Approximate values from a learned model (not first-principles results)

With ML-r²SCAN, we obtain for orthorhombic K6Ir2O9 (Cmcm, #63) a cohesive energy with spin-orbit coupling of 3.9 eV/atom.

With ML-r²SCAN, we obtain for triclinic Ni3Ru3Pd2 (P-1, #2) a spin polarisation of current of 0 %.